| formula | symmetry | case | method | remark | result |
|---|---|---|---|---|---|
| glassy Ge–Te–Se (43 at.% Ge, 35 at.% Te and 22 at.% Se) | - | - | ML-r2SCAN+rVV10 | a learned potential made the glass | ρ 5.15 g/cm³ |
| tetragonal GeO₂(110)/NaInSe₂(011̄2) interface | - | - | ML-r2SCAN+rVV10 with HSE06 band edges | - | VBO (GeO₂ − NaInSe₂) -2.12 eV |
| Nb₂WSe₆ | C2/m | - | ML-r2SCAN+rVV10 | - | bulk modulus 43.5 GPa |
| Sr₂GeSe₄(100)/Ca₃VN₃(100) interface, coincidence cell 2 | - | - | ML-r2SCAN+rVV10 with HSE06 band edges | - | VBO (Sr₂GeSe₄ − Ca₃VN₃) -1.68 eV |
| Au(111)/orthorhombic perovskite-type LaScO₃(010) | - | - | ML-r2SCAN+rVV10 | this method failed a lab check | ideal work of separation 1.03 J m-2 |
| Sc4Fe3B3O15 | I-4m2 | - | ML-r2SCAN | - | electronic part of the relative permittivity at the r²SCAN level 4.90 |
| Pt₃Sn(111)/β-NaFeO2-type MgSiN₂(100) | - | - | ML-r2SCAN+rVV10 | this method failed a lab check | ideal work of separation 2.34 J m-2 |
| BaAl₂O₄ | P2₁/m | - | ML-r2SCAN+U | - | shear modulus 67 GPa |
| amorphous HfSiO₄/Co₃Ta interface | - | - | ML-r2SCAN | a learned potential made the glass | unrelaxed W_sep 1.59 J m-2 |
| Hf₄InWCN₆ | P4/mmm | - | ML-r2SCAN | - | ΔHf -1.18 eV/atom |
| Mn3Ni24Ga5 | Pm-3m | - | ML-r2SCAN | - | estimated energy band gap 0.00 eV |
| alpha-HIO₃ | - | for T = 300 K | ML-r2SCAN | - | lattice thermal conductivity κl in the absence of isotopic disorder 1.98 W m⁻¹ K⁻¹ |